Neural-network predictions for real and hypothetical materials (not simulated directly)

Calculations on a Pd (100) [Fm-3m]/BeO (10-10) [P63mc] stack, lattice match 4 with ML-r2SCAN+rVV10 with HSE06 band edges (remark: this method failed a lab check) yield a φ_Bn of 5.55 eV.

Calculations on Ca3Fe3SbGe2O14 (P321) with ML-HSE06 yield an optical dielectric constant of 3.51.

With ML-GGA-PBEsol, we obtain for the CaOsSn3 (103) surface (I4mm) a specific surface energy of 0.90 J/m².

Calculations on Pnnm Bi2O2S(110) on Fd-3m Si(111), fit 3 with ML-r2SCAN+rVV10 (remark: this method failed a lab check) yield an interfacial work of separation of 1.58 J/m².

With ML-r²SCAN, we obtain for MnCdFe2O4 (R32) a bulk modulus of 146 GPa.

With ML-r2SCAN+rVV10 with HSE06 band edges, we obtain for monolayer MoSi2N4 on Al(110) (remark: this method failed a lab check) a φ_Bn of 0.23 eV.

Calculations on the GaAs/a-Si2N2O9 interface with ML-r2SCAN with hybrid band edges (remark: a learned potential made the glass; this method failed a lab check) yield an electron injection barrier of 2.60 eV.

Calculations on LaAuGa2 (Cmcm) with ML-r²SCAN yield an elastic shear modulus of 40.7 GPa.